Output of a DFT surrogate for real and hypothetical materials (not simulated directly):

With ML-DFT-r2SCAN, we obtain for monoclinic Zr3Ti4Bi2 [C2/m] an estimated bandgap energy of 0.00 eV.
Calculations on BiOCl(001) covered by Hf(0001) with ML-r2SCAN+rVV10 with HSE06 band edges yield a Schottky barrier Φn of 0.08 eV.
With ML-DFT-HSE06, we obtain for O-site N (NO) in hexagonal Sr4Ta2O9 [P63/m] (remark: further charges may be stable) a (+1/0) thermodynamic transition level above the valence band edge of 1.78 eV.
With ML-r2SCAN with HSE06 band edges, we obtain for a Bi self-interstitial (Bi(i)) in Aurivillius-phase Bi2W2O9 [Pbcn] (under the most favorable growth conditions for the defect) (remark: further charges may be stable) a formation energy with the Fermi level at midgap of 0.09 eV.